Predictions of a model fitted to DFT for materials that may not exist (not calculations):

When Mn2NbPd8 (1 0 0) (#12) is calculated with ML-r²SCAN, the surface energy is 1.77 J/m2.

We ran ML-r2SCAN+rVV10 on Ni2S6Ti (2 0 -1) (#12) and found that its surface energy is 0.20 J/m2.

We ran ML-r²SCAN on InSc2 (11-21) (#189) and found that its surface energy is 1.22 J/m2.

When MoS2Ta4 (1 0 1) (#139) is calculated with ML-r2SCAN+rVV10, the surface energy is 1.99 J/m2.

When AlLu2O8TaZn (10-11) (#160) is calculated with ML-r²SCAN, the surface energy is 1.29 J/m2.

When lithium orthothiostannate (1 0 0) (#62) is calculated with ML-r²SCAN, the surface energy is 0.34 J/m2.

We ran ML-r2SCAN+rVV10 on Ga5MgSb3Te (1 0 -1) (#1) and found that its surface energy is 0.64 J/m2.

When Cd7NiO16Zn8 (1 2 0) (#12) is calculated with ML-r²SCAN, the surface energy is 0.85 J/m2.

When CaSe3 (2 0 1) (#113) is calculated with ML-r²SCAN, the surface energy is 0.33 J/m2.

When MnNi4 (1 1 0) (#87) is calculated with ML-r²SCAN, the surface energy is 2.46 J/m2.

We ran ML-r²SCAN on Dy3Ga9Pd2 (1 5 0) (#71) and found that its surface energy is 1.19 J/m2.

When the (110) surface of Ga3InO (Pm-3m) is calculated with ML-r2SCAN+rVV10, the surface energy is 0.48 J/m2.

When Cu2IrSn (10-10) (#194) is calculated with ML-PBEsol, the surface energy is 1.33 J/m2.

We ran ML-r2SCAN+U+rVV10 on Cd9Te10 (0 1 0) (#2) and found that its surface energy is 0.32 J/m2.

We ran ML-r²SCAN on dicalcium diarsenate (0 0 1) (#14) and found that its surface energy is 0.71 J/m2.

When the (010) surface of GaV5N3 (Cm) is calculated with ML-r²SCAN, the surface energy is 2.20 J/m2.